Source of all values: a machine-learned model estimating the named method's output, not calculations or measurements. Some random noise has been added.

Within estimated HSE06, the pair stabilization energy (energy saved by combining two neutral defects into a neutral complex) for ZnS (F-43m) with one Sb atom in place of a host S atom sitting right next to substitutional N on the S site comes to about 0.8 eV.
The predicted bulk-to-interface transfer energy (dopant energy at the best interface site minus that in the semiconductor) for an extra Cl atom between lattice sites at the Si(111) face beneath a layer of Ru (remark: an idealized interface), using estimated r2SCAN, is about -3.1 eV.
Going by estimated r2SCAN, the segregation energy (dopant energy at the best interface site minus that inside the semiconductor) for the K (bcc)/Si(111) heterointerface hosting one O atom in an interstitial position (remark: an idealized interface) should be about -0.4 eV.
Using estimated HSE06, we find that the binding energy for one Cl atom in an interstitial position adjacent to one N atom in place of a host S atom in bulk 2H-WS2 (remark: all defects neutral) is 2.3 eV.
In estimated HSE06, the neutral-pair binding energy associated with an extra vanadium atom between lattice sites and C substituting for O in adjacent positions in the SnO2 lattice is 4.1 eV.
The estimated r2SCAN data give the relaxed separation work for CuAu(101) bonded to MoB(112) (α-MoB structure) with 0.58 ML of Mg in between (remark: not checked against measurements) as 2.4 J/m2.
At the estimated r2SCAN level, the segregation energy per atom (most stable interface position minus a position inside the semiconductor) for a single Zn interstitial at the interface that Ge(001) forms with LaS (remark: an idealized interface) is about -1.8 eV.
Checked the estimated r2SCAN relaxed work of separation (cost per unit area of detaching the film, with the impurity on the more favourable face) for Na(110)/LaAlO3(10-10) (rhombohedral perovskite structure) with H at 1.09 monolayer coverage between film and substrate (remark: not checked against measurements) and got 0.97 J/m².
According to estimated HSE06, the trapping energy (energy released when the neutral cluster binds one more neutral interstitial) for the O_i defect bound to a single Al4V defect in Ge equals 4.6 eV.
In estimated HSE06, the pair dissociation energy (energy needed to split the neutral pair into isolated neutral defects) associated with the 1NN complex of one Sc atom in place of a host Ga atom with substitutional Li on the Ga site in β-Ga2O3 is 0.5 eV.
